Estimates, from a fitted model

Actually the ML-estimated melting point T_m of SrICl is 900 K.

Actually the ML-estimated melting point T_m of O2MnBi is 1600 K.

Actually the ML-estimated melting point T_m of AgBr0.66I0.34 is 760 K.

Actually the ML-estimated melting point T_m of AgAlP2Se6 (P-31c) is 820 K.

Actually the ML-estimated melting point T_m of Sc3VPt3O13 is 1900 K.